ML-r2SCAN+U gives Co2Cu2O3 [I4_1/amd] an estimated lowest direct bandgap of 1.14 eV. ML-r2SCAN+rVV10 predicts that P3Au3Se8S4 [C2/c] has an estimated lowest direct bandgap of 1.28 eV.